Estimated by a model fitted to DFT

Crystal  Space group  System  Method  Migration barrier [eV]
tin(IV) oxide  P42/mnm, tetragonal  Mo diffusing interstitially, rutile, net charge +6  estimated hybrid DFT (HSE06)  1.38
aluminium arsenide  F-43m, cubic  Te diffusing interstitially, zinc-blende, doubly positive  surrogate DFT (r2SCAN)  1.33
carborundum  F-43m, cubic  Ni diffusing interstitially, 3C, doubly positive  surrogate hybrid DFT (HSE06)  2.86
calcium difluoride  Fm-3m, cubic  Ga diffusing interstitially, fluorite-type, singly positive  ML-predicted hybrid DFT (HSE06)  1.11
zinc telluride  F-43m, cubic  diffusion of Zn-site Hf via Zn vacancies, zinc-blende, doubly negative  ML-predicted hybrid DFT (HSE06)  1.64
tungsten(IV) selenide  P63/mmc, hexagonal  Fe diffusing interstitially, bulk 2H, singly positive  surrogate DFT (r2SCAN)  0.82
titanium(IV) oxide  P42/mnm, tetragonal  As diffusing interstitially, rutile, singly negative  estimated hybrid DFT (HSE06)  0.97
CdTe  F-43m  N migration by the interstitial mechanism, zinc-blende, charge 0  surrogate DFT (r2SCAN)  0.82